ML-DFT (r2SCAN) gives Y2Ni2Sn3 (Cmcm) an intraband plasma energy at the r2SCAN level of 2.58 eV.
ML-DFT (r2SCAN) gives ordered Mg0.5Zn0.5GeP2 (I-4) a static εr of 11.5.
an ML model of a learned potential predicts that Si0.93Ta0.07O1.45N0.39 glass has a mass per unit volume of 2.84 g/cc.
ML-DFT (r2SCAN) predicts that Mg6Pt5Cu (P2/m) has a predicted Eg of 0.00 eV.
ML-r2SCAN+rVV10 gives Rb4Y2H2Se5 (I4_1/amd) a ΔHf of -1.50 eV atom⁻¹.
ML-r2SCAN+rVV10 predicts that a Co2AlSi2(11-20)/LiBr(100) junction (remark: this method failed a lab check) has an ideal work of separation (W_sep) of 0.32 J/m2.
ML-r2SCAN+rVV10 predicts that a NbGe2(10-11)/Ti5Si3(10-10) junction (remark: this method failed a lab check) has an ideal work of separation (W_sep) of 3.87 J/m2.
ML-DFT (r2SCAN) gives the (103) face of Zn4As2O (I4/mmm) (from the bulk band edges) an ionization potential (IP) of 4.56 eV.
ML-DFT (r2SCAN) predicts that a neutral N vacancy in Hg(NH2)Br (Pmma) (N-rich) has an energy of formation of 1.53 eV.
ML-r2SCAN+rVV10 with HSE06 band edges predicts that Ti on the Ca site (TiCa) in Ca2BiF (P2_1/c) (remark: further charges may be stable) has an ε(+1/0) − Ev of 0.55 eV.
ML-hybrid DFT (HSE06) predicts that Na4Li4CaMgN4 (P1) has a predicted Eg of 1.86 eV.
ML-DFT (r2SCAN) gives ZrNiC (P-62m) a predicted Eg of 0.00 eV.
an ML model of a learned potential gives amorphous Sr57Co43 oxynitride with 21% N a mass per unit volume of 4.25 g/cc.
ML-HSE06 + SOC gives the Al0.75Ga0.25As0.8125P0.1875–Al0.9375Ga0.0625As heterointerface on a (110) Hg0.3125Cd0.6875S substrate (remark: this method failed a lab check) a valence-band offset (first layer minus the second layer) of 0.06 eV.
ML-r2SCAN+rVV10 predicts that Hf0.49Si0.21Zr0.18Al0.12O1.34N0.4 glass (remark: a learned potential made the glass) has a formation energy per atom (E_form) of -3.00 eV atom⁻¹.
ML-r2SCAN+rVV10 gives C12H12ClFN2O3 (P-1) a hole effective mass of 10.5 m_e.
ML-r2SCAN+rVV10 with HSE06 band edges gives trigonal Si3N4(10-10) with a Re(0001) overlayer (remark: this method failed a lab check) a Schottky barrier Φn of 3.97 eV.
ML-r2SCAN+rVV10 predicts that a neutral Ni vacancy (VNi) in Sr7SiNiP6 (P1) (Ni-rich) has an energy of formation of 0.66 eV.
ML-HSE06 + SOC predicts that the AlSb–Al0.1875Ga0.8125As heterointerface on a (001) Si0.25Ge0.75 substrate (remark: this method failed a lab check) has a conduction-band offset (second layer minus the first layer) of 0.16 eV.
ML-DFT (r2SCAN) predicts that SrGeN2 (P2_1/c) has an optical permittivity ε_opt of 4.88.
ML-DFT (r2SCAN) predicts that the (100) face of K6Zr3Ti2O13 (Pnma) has a surface energy γ of 0.68 J/m2.
ML-DFT (r2SCAN) predicts that Zr3Au4Ge2 (P-62m) (remark: without LO-TO splitting) has a highest-frequency Γ mode without LO–TO splitting of 224 cm^-1.
ML-DFT (r2SCAN) predicts that Ti8Fe4Ge3As21 (R-3m) has a predicted Eg of 0.00 eV.
ML-hybrid DFT (HSE06) predicts that O on the Sb site (OSb) in Hf2Pd2AlSb (I-42d) (remark: further charges may be stable) has an ε(0/-1) − Ev of 0.31 eV.
ML-r2SCAN+rVV10 predicts that AgMg(110) deposited on Al2O3(100) (β-gallia type) (remark: this method failed a lab check) has a separation work of 0.47 J/m2.
ML-r2SCAN with HSE06 band edges predicts that a native Mg interstitial (Mg_i) in BaMgO2 (Cmcm) (remark: further charges may be stable) has an ε(+1/0) − Ev of 4.63 eV.
ML-r2SCAN+U predicts that Ca2ScWO6 (P2_1/c) (remark: without LO-TO splitting) has a highest-frequency Γ mode without LO–TO splitting of 802 cm^-1.
ML-DFT (r2SCAN) predicts that a crystalline Ni3W/amorphous HfSiO4 stack, interfacial oxygen 7 nm⁻² (remark: a learned potential made the glass) has a work per unit area to separate the interface without relaxation of 1.41 J/m2.
ML-r2SCAN+rVV10 gives Ta2O5–TeO2–TiO2 glass (38.9 mol% Ta2O5, 33.3 mol% TeO2, 27.8 mol% TiO2) (remark: a learned potential made the glass) a density (d) of 6.46 g/cc.
ML-DFT (r2SCAN) predicts that the (001) face of Cu3Ga (Pmmn) has a workfunction of 4.65 eV.
ML-r2SCAN+rVV10 predicts that BaCa2AsSb (Pm) has a ΔHf of -1.31 eV atom⁻¹.
ML-r2SCAN+U gives RuMnF6 (R-3) a bulk modulus B0 of 27.1 GPa.